# ML estimates for known or invented materials

OsBiN2OF10 (P1); ML-r²SCAN; isotopically pure average lattice thermal conductivity at 300 K (r2SCAN, BTE): 0.69 W/m-K
CuCdAuSiSe4 (I-4), temperature: 300; ML-r²SCAN; isotopically pure average lattice thermal conductivity at 300 K (r2SCAN, BTE): 0.45 W/m-K
arsenopyrite-type RuSbS, T = 300 K; ML-r²SCAN; kL (no isotope scattering): 23.2 W/m-K
K6Mo2O9 (potassium molybdenum oxide) (Fm-3m), T = 300 K; ML-r2SCAN+rVV10; kL (no isotope scattering): 0.97 W/m-K